Estimates, from a fitted model

The ML-estimated mean atomic volume of Ga9H9BiBr3Te2 at room temperature is 20.6 Å³.

Re: ML-estimated Debye temperature of CePt2As2
It's 237 K.